Predictions of a model fitted to DFT for known or invented materials.

When silicon hafnium aluminum oxynitride glass (Si0.49Hf0.34Al0.17O0.958N0.638) is calculated with ML-r²SCAN+rVV10 (remark: a learned potential made the glass), the dens. is 5.43 g cm⁻³. We ran ML-r²SCAN+rVV10 on the (001) surface of Ba2BiInS5 [Pnma] (from the bulk band edges) and found that its IP is 5.79 eV.